Estimates, from a fitted model

Columns: ML-estimated bulk modulus K [gigapascals]; ML-estimated atomic volume [Å^3]; ML-estimated heat of formation [eV atom⁻¹]
Au1.71Cd0.29Mn2O7: 126 11.48 -1.16
Mo2CdHfCa3O12: 97 13.27 -2.76
Zr2.86N3.5O0.5: 220 11.66 -2.02
LaAs2BrO4: 51 17.10 -2.12
SrH2O2: 31.8 11.96 -2.01
Nb3TeO6 [P63/mcm]: 95 14.86 -2.46
Co2N6: 107 10.31 0.52
Pt3Ga2Ce: 150 18.05 -0.90
LiBrO3: 30.4 13.27 -0.74
Br2O4: 16.0 16.92 0.04
Os2N: 387 11.65 0.20
NiSr2K2Se2O2: 39.8 23.1 -1.88
Rb2BaSe2: 20.5 40.0 -1.70
NiRb2Se3: 18.8 31.0 -0.81
Rh3Sn7: 123 20.0 -0.42
TlTeS2Cl: 21.8 27.6 -0.34
Sn3Cs5Br2Cl9: 14.4 36.6 -1.69
SnMgSr3O6: 114 13.88 -2.86
La2Ti2Te3O13: 80 14.30 -2.51
Os2Tm2O7: 197 11.88 -2.45
Fe3Zr3Ga2Ge6: 135 15.76 -0.53
Fe1.27Ti1.73O4: 159 10.96 -2.63
Ga0.837La0.093O: 115 14.07 -2.21
SbAsWCl2O6: 26.6 17.51 -1.57
Sn3NiZnMgO9: 183 11.14 -1.99
GdSnGe3: 73 21.5 -0.46
Cr2GaGe: 111 13.96 -0.13
Ho3Cs7Sb2O11: 40.2 22.4 -2.34
Na8Bi2O7: 39.4 16.06 -1.52
DySe: 84 23.2 -2.08
Pt2Mg3Cs2O8: 80 15.65 -1.86
ZrCs2Sb3: 19.8 40.9 -0.66